triclinic MnCuTe2Mo2O14 in P-1, V(Cu) defect by ML-HSE06 (remark: further charges may be stable) => (+/0) defect level above the top of the valence band 0.35 eV
orthorhombic ordered BaSe0.8S0.2 in Immm, F(S) defect by ML-r²SCAN+rVV10 with HSE06 band edges (remark: further charges may be stable) => (+/0) defect level above the top of the valence band 2.83 eV